## Pb2MnO3 in C2/c
ML-r2SCAN+U shifted to the HSE06 gap results
limiting efficiency of a 0.5-micrometre-thick solar cell based on the direct absorption spectrum: 16 %

## LaY3Fe4Ge8O28 in P1
ML-r2SCAN+U results
E(lowest non-FM order) − E(FM): -8 meV per magnetic atom

## Mg4Ag15Ta in P4/mmm
ML-DFT (r2SCAN) results
hyperbolic window width: 0.00 eV

## BaYZnNbO6 in P1
ML-DFT (r2SCAN) results
maximum piezoelectric strain constant in shear: 22 pC/N

## BiSrAu3 in Cmcm
ML-DFT (r2SCAN) results
rms electron group velocity at EF: 6.4 ×10⁵ m/s

## Ca2HgBaSe4 in I-42m, Ba antisite on the Hg site (BaHg), in the growth regime where the defect forms most readily
ML-r2SCAN+rVV10 with HSE06 band edges results
remark: further charges may be stable
charge-state 0 formation energy (EF at the VB maximum): 1.5 eV

## Ag4BaO3 in Cc
ML-r2SCAN+U results
hydrostatic bulk modulus: 58 GPa

## Sb2ZnB2O7 in Pba2
ML-DFT (r2SCAN) results
speed of sound (transverse waves): 2.8 km s⁻¹